These calculated values have been blurred a little, so none is exact

| Compound | Space group | Case | Functional | Remark | Result |
|---|---|---|---|---|---|
| wurtzite AlN | P63mc | Ca on Al's site next to Sc on Al's site | approximate hybrid DFT (HSE06) | - | E_b (> 0 is attractive) for (Ca_{Al}–Sc_{Al})⁰ formed from Ca_{Al}⁰ + Sc_{Al}⁰ 0 eV |
| wurtzite GaN | P63mc | As on N's site next to Cd on Ga's site | approximate hybrid DFT (HSE06) | As_N–Cd_Ga(+3) can rearrange into a lower defect; As_N–Cd_Ga can rearrange into a lower defect | E_b (> 0 is attractive) for (As_{N}–Cd_{Ga})⁺³ formed from As_{N}⁺¹ + Cd_{Ga}⁺¹ + h⁺ 1.28 eV |
| Ga1 In1 O4 Zn1 | P2/m | Li-N pair (Li_{Zn}–N_{O}), an ordered alloy | approximate hybrid DFT (HSE06) | Li_Zn–N_O(+4) has rearranged away from the named sites; Li_Zn–N_O(+4) may not be converged; N_O(+4) may not be converged | E_b (> 0 is attractive) for (Li_{Zn}–N_{O})⁺⁴ formed from Li_{Zn}⁰ + N_{O}⁺⁴ 1.05 eV |
| HfO2 | Pca21 | Si on Hf's site next to a vacancy of O | approximate hybrid DFT (HSE06) | - | E_b (> 0 is attractive) for (Si_{Hf}–V_{O})⁺² formed from Si_{Hf}⁰ + V_{O}⁺² 1.4 eV |
| beta-Si3N4 | P63/m | B-P pair (B_{Si}–P_{Si}) | approximate hybrid DFT (HSE06) | - | E_b (> 0 is attractive) for Fermi level in the middle of the gap 0.95 eV |
| diamond-cubic Ge | - | Ga-Li pair (Ga_{Ge}–Li_{i}) | approximate hybrid DFT (HSE06) | - | E_b (> 0 is attractive) for (Ga_{Ge}–Li_{i})⁰ formed from Ga_{Ge}⁻¹ + Li_{i}⁺¹ 0.4 eV |
| 3C-SiC | F-43m | B on C's site next to N on C's site | approximate hybrid DFT (HSE06) | - | E_b (> 0 is attractive) for neutral defects 2.14 eV |
| corundum (Al2O3) | - | C-F pair (C_{Al}–F_{O}) | approximate hybrid DFT (HSE06) | C_Al–F_O(-4) can rearrange into a lower defect; C_Al–F_O(-4) has rearranged away from the named sites; C_Al–F_O(-4) may not be converged; C_Al–F_O can rearrange into a lower defect; the host may rearrange around C_Al(-3) | E_b (> 0 is attractive) for (C_{Al}–F_{O})⁻⁴ formed from C_{Al}⁻³ + F_{O}⁻¹ 6.01 eV |
| cubic GaP | - | Mg-H pair (Mg_{Ga}–H_{i}) | approximate hybrid DFT (HSE06) | - | E_b (> 0 is attractive) for neutral defects 2.76 eV |
| monoclinic ZrO2 | P21/c | Hf on Zr's site next to interstitial H | approximate hybrid DFT (HSE06) | - | E_b (> 0 is attractive) for (Hf_{Zr}–H_{i})⁻¹ formed from Hf_{Zr}⁰ + H_{i}⁻¹ -0.1 eV |
| monoclinic Ga2O3 | - | In-In pair (In_{Ga}–In_{Ga}) | approximate hybrid DFT (HSE06) | - | E_b (> 0 is attractive) for (In_{Ga}–In_{Ga})⁰ formed from In_{Ga}⁰ + In_{Ga}⁰ -0.17 eV |
| Si-I | - | Ge-Ni pair (Ge_{Si}–Ni_{i}) | approximate hybrid DFT (HSE06) | Ge_Si–Ni_i(0) is lower with its parts further apart | E_b (> 0 is attractive) for neutral defects -0.24 eV |
| c-In2O3 | - | Ga-O pair (Ga_{In}–O_{i}) | approximate hybrid DFT (HSE06) | - | E_b (> 0 is attractive) for (Ga_{In}–O_{i})⁰ formed from Ga_{In}⁰ + O_{i}⁰ -0.16 eV |
| argutite (GeO2) | - | Ga-Sb pair (Ga_{Ge}–Sb_{Ge}) | approximate hybrid DFT (HSE06) | - | E_b (> 0 is attractive) for Fermi level at the valence band maximum 0.21 eV |
| CaF2 | Fm-3m | La on Ca's site next to La on Ca's site | approximate hybrid DFT (HSE06) | - | E_b (> 0 is attractive) for Fermi level at the host's own trapped hole's level -0.84 eV |
| wurtzite ZnO | P63mc | Al on Zn's site next to Mg on Zn's site | approximate hybrid DFT (HSE06) | - | E_b (> 0 is attractive) for neutral defects 0.32 eV |
| rhombohedral perovskite LaAlO3 | - | Ca-vacancy pair (Ca_{La}–V_{Al}) | approximate hybrid DFT (HSE06) | - | E_b (> 0 is attractive) for (Ca_{La}–V_{Al})⁻⁴ formed from Ca_{La}⁻¹ + V_{Al}⁻³ -0.73 eV |
| rutile SnO2 | - | Ta-vacancy pair (Ta_{Sn}–V_{O}) | approximate hybrid DFT (HSE06) | - | E_b (> 0 is attractive) for neutral defects -0.66 eV |
| c-BN | - | Mg-S pair (Mg_{B}–S_{N}) | approximate hybrid DFT (HSE06) | - | E_b (> 0 is attractive) for Fermi level at the conduction band minimum 0.41 eV |
| zinc-blende CdTe | F-43m | Ag on Cd's site next to interstitial H | approximate hybrid DFT (HSE06) | - | E_b (> 0 is attractive) for neutral defects 1.75 eV |
| alpha-quartz SiO2 | P3221 | Mg-Cu pair (Mg_{Si}–Cu_{i}) | approximate hybrid DFT (HSE06) | the host may rearrange around Mg_Si–Cu_i(-3); Mg_Si–Cu_i(-3) may not be converged; Mg_Si–Cu_i can rearrange into a lower defect; the host may rearrange around Cu_i(-1) | E_b (> 0 is attractive) for (Mg_{Si}–Cu_{i})⁻³ formed from Mg_{Si}⁻² + Cu_{i}⁻¹ -0.34 eV |